Machine-learning estimates, not calculations

tetragonal ZrSiSe(001)/hexagonal YCuO2(10-10) junction
functional: estimated r2SCAN+rVV10
remark: this method failed a lab check: work of separation
work of interfacial separation: 0.89 J m⁻²

Cmcm Nb2B3(010) on Pm-3n W(100)
functional: estimated r2SCAN+rVV10
work of interfacial separation: 5.02 J m⁻²

P21/m HfSe3(001) on Pa-3 MgSe2(110)
functional: estimated r2SCAN+rVV10
work of interfacial separation: 0.26 J m⁻²

cubic TiIr3(100)/tetragonal Cu2ZnSnS4(100) junction
functional: estimated r2SCAN+rVV10
remark: this method failed a lab check: work of separation
work of interfacial separation: 3.18 J m⁻²

orthorhombic W2C(101)/trigonal Li2CeN2(0001) junction
functional: estimated r2SCAN+rVV10
remark: this method failed a lab check: work of separation
work of interfacial separation: 2.24 J m⁻²

rhombohedral LaAlO3(01-12)/tetragonal Ba4Sb2O(001) junction
functional: estimated r2SCAN+rVV10
work of interfacial separation: 2.01 J m⁻²

P2/c ScTaO4(110) on Fd-3m C(110)
functional: estimated r2SCAN+rVV10
work of interfacial separation: 1.42 J m⁻²

P21/c Bi2O3(010) on P42/mnm FeF2(101)
functional: estimated r2SCAN+rVV10
work of interfacial separation: 0.74 J m⁻²